Estimated by a model fitted to DFT

4H-SiC, H on C's site next to interstitial Cl; ML-HSE06; binding energy of the pair in charge state 0: 2.85 eV
monoclinic HfO2 [P21/c], first-neighbour pair formed by Sn at a site normally held by Hf and the Li_Hf substitutional defect; ML-HSE06; binding energy (positive if they attract) (Li_Hf(-3) + Sn_Hf(0) → Li_Hf–Sn_Hf(-3)): 0.17 eV
α-Al2O3, W at a site normally held by Al adjacent to the La-on-Al substitution; surrogate HSE06; fixed-charge binding energy for La_Al(0) + W_Al(-3) → La_Al–W_Al(-3): 0.79 eV